Machine-learning estimates for materials that may not exist:

ML-HSE06 run on ClHHfTe in R3m, No. 160 finished: predicted band gap = 2.2 eV
ML-HSE06 run on Cl6CsInNi in P312, No. 149 finished: predicted band gap = 4.6 eV